# Surrogate-model predictions for materials that may not exist (not simulated directly)

Task: estimate the ML-r²SCAN with HSE06's shift result for amorphous 42.7Ta2O5-39.1Bi2O3-18.2HfO2 (mol%) (remark: a learned potential made the glass; this method failed a lab check).
Answer: estimated Tauc gap 4.03 eV

Task: estimate the ML-r²SCAN with HSE06's shift result for amorphous 63TiO2-33SrO-4GeO2 (mol%) (remark: a learned potential made the glass; this method failed a lab check).
Answer: estimated Tauc gap 4.40 eV

Task: estimate the ML-r²SCAN with HSE06's shift result for a-Si11Se45Te44 (remark: a learned potential made the glass; this method failed a lab check).
Answer: estimated Tauc gap 0.85 eV

Q: What does ML-r²SCAN with HSE06's shift give for amorphous 75ZrO2-21.9Ta2O5-3.1Nb2O5 (mol%) (remark: a learned potential made the glass; this method failed a lab check)?
A: The estimated Tauc gap is 4.70 eV.

Q: What does ML-r²SCAN with HSE06's shift give for amorphous Si77Fe23 oxide (remark: a learned potential made the glass; this method failed a lab check)?
A: The estimated Tauc gap is 4.98 eV.

Task: estimate the ML-r²SCAN with HSE06's shift result for amorphous 48MgO-40.2SiO2-11.7Ta2O5 (mol%) (remark: a learned potential made the glass; this method failed a lab check).
Answer: estimated Tauc gap 5.35 eV

Q: What does ML-r²SCAN with HSE06's shift give for amorphous Ta86Ti14 oxide (remark: a learned potential made the glass; this method failed a lab check)?
A: The estimated Tauc gap is 4.49 eV.

Q: What does ML-r²SCAN with HSE06's shift give for amorphous Hf51Ni49 oxide (remark: a learned potential made the glass; this method failed a lab check)?
A: The estimated Tauc gap is 4.55 eV.

Q: What does ML-r²SCAN with HSE06's shift give for a-Hf0.78Al0.1Si0.07Zr0.05O1.3N0.433 (remark: a learned potential made the glass; this method failed a lab check)?
A: The estimated Tauc gap is 3.90 eV.

Q: What does ML-r²SCAN with HSE06's shift give for a-Ge38Si26Se36 (remark: a learned potential made the glass; this method failed a lab check)?
A: The estimated Tauc gap is 0.97 eV.

Q: What does ML-r²SCAN with HSE06's shift give for amorphous 90Al2O3·10Y2O3 (remark: a learned potential made the glass; this method failed a lab check)?
A: The estimated Tauc gap is 5.78 eV.

Task: estimate the ML-r²SCAN with HSE06's shift result for amorphous 88.3SiO2-7.3B2O3-4.5La2O3 (mol%) (remark: a learned potential made the glass; this method failed a lab check).
Answer: estimated Tauc gap 6.83 eV

Task: estimate the ML-r²SCAN with HSE06's shift result for amorphous 58.9SiO2-30SnO2-11.1Bi2O3 (mol%) (remark: a learned potential made the glass; this method failed a lab check).
Answer: estimated Tauc gap 4.18 eV

Q: What does ML-r²SCAN with HSE06's shift give for amorphous 78TeO2-22Y2O3 (mol%) (remark: a learned potential made the glass; this method failed a lab check)?
A: The estimated Tauc gap is 3.79 eV.

Task: estimate the ML-r²SCAN with HSE06's shift result for a-Ge63Se34Te3 (remark: a learned potential made the glass; this method failed a lab check).
Answer: estimated Tauc gap 0.51 eV

Task: estimate the ML-r²SCAN with HSE06's shift result for amorphous Ge26Te28S46 (remark: a learned potential made the glass; this method failed a lab check).
Answer: estimated Tauc gap 1.13 eV

Task: estimate the ML-r²SCAN with HSE06's shift result for amorphous 54.7B2O3-16.2Al2O3-29.1ZnO (mol%) (remark: a learned potential made the glass; this method failed a lab check).
Answer: estimated Tauc gap 5.82 eV

Q: What does ML-r²SCAN with HSE06's shift give for a-Hf0.89Zr0.11O0.8N0.8 (remark: a learned potential made the glass; this method failed a lab check)?
A: The estimated Tauc gap is 3.15 eV.

Q: What does ML-r²SCAN with HSE06's shift give for a-Zn12Ge6Se46Te36 (remark: a learned potential made the glass; this method failed a lab check)?
A: The estimated Tauc gap is 0.89 eV.

Task: estimate the ML-r²SCAN with HSE06's shift result for amorphous As61Al24B15 oxide (remark: a learned potential made the glass; this method failed a lab check).
Answer: estimated Tauc gap 4.92 eV

Task: estimate the ML-r²SCAN with HSE06's shift result for amorphous Sn45As22Si26S7 (remark: a learned potential made the glass; this method failed a lab check).
Answer: estimated Tauc gap 0.38 eV

Q: What does ML-r²SCAN with HSE06's shift give for a-Sb34S56Se10 (remark: a learned potential made the glass; this method failed a lab check)?
A: The estimated Tauc gap is 1.65 eV.

Q: What does ML-r²SCAN with HSE06's shift give for amorphous 60.3SiO2-33.9ZrO2-5.8B2O3 (mol%) (remark: a learned potential made the glass; this method failed a lab check)?
A: The estimated Tauc gap is 5.80 eV.

Task: estimate the ML-r²SCAN with HSE06's shift result for amorphous 85.2Nb2O5-14.8ZrO2 (mol%) (remark: a learned potential made the glass; this method failed a lab check).
Answer: estimated Tauc gap 4.15 eV